| crystal | symmetry | method | formation energy [eV per atom] |
|---|---|---|---|
| AgSr2LiB2S6 | P2_1/c, No. 14 | ML-r²SCANh | -1.30 |
| Bi2MoO5 | P21/c | ML-r²SCAN+rVV10 | -1.64 |